Learned estimates of DFT results for real and hypothetical materials (not first-principles results).

Calculations on rhombohedral Ta₃AlFe₁₂Cu₂ in R3̄m with ML-r2SCAN meta-GGA yield a lowest plasmon energy of 18 eV.
With ML-r2SCAN meta-GGA, we obtain for Hf2MoGe2 in P4/mbm a lowest plasmon energy of 20 eV.
Calculations on Ca5Ag2Sn in I4/mcm with ML-r2SCAN meta-GGA yield a lowest plasmon energy of 10 eV.
With ML-r2SCAN meta-GGA, we obtain for cubic Ge₃As₃Ir₄Ru₄ in I4̄3d a lowest plasmon energy of 22 eV.
Calculations on rhombohedral Sr₂NiTi in R3m with ML-r2SCAN+rVV10 yield a lowest plasmon energy of 8 eV.
With ML-r2SCAN meta-GGA, we obtain for hexagonal Li₃Rh₂ in P6₃/mmc a lowest plasmon energy of 8 eV.
With ML-r2SCAN meta-GGA, we obtain for rhombohedral BiInO in R3̄m a lowest plasmon energy of 9 eV.
Calculations on tetragonal Ca₂Sc₃ZnGe₄ in P4̄m2 with ML-r2SCAN meta-GGA yield a lowest plasmon energy of 14 eV.
Calculations on orthorhombic La₆Pd₅ in Immm with ML-r2SCAN meta-GGA yield a lowest plasmon energy of 10 eV.
With ML-r2SCAN meta-GGA, we obtain for tetragonal Lu₂SnC₂ in I4/mmm a lowest plasmon energy of 16 eV.
Calculations on Hf2AsSe in P63/mmc with ML-r2SCAN meta-GGA yield a lowest plasmon energy of 20 eV.
With ML-r2SCAN meta-GGA, we obtain for BaPd2SnAs in I4/mmm a lowest plasmon energy of 12 eV.